Estimates for ideal, clean interfaces

Crystal & Method & Remark & Ideal work of separation [J m-2] \\
\hline
Ni$_{3}$C(01$\bar{1}$2) on ThIr$_{5}$(11$\bar{2}$1) & estimated r2SCAN+rVV10 & - & 4.46 \\
monoclinic MoO$_{2}$(10$\bar{1}$) on Sr$_{4}$As$_{2}$O(101) & estimated r2SCAN+rVV10 & this method failed a lab check: work of separation & 1.14 \\
MgCN$_{2}$(01$\bar{1}$2) on AlN(11$\bar{2}$0) & estimated r2SCAN+rVV10 & - & 0.7 \\
Ca(100) on Ti$_{3}$InN(100) & estimated r2SCAN+rVV10 & - & 1.41 \\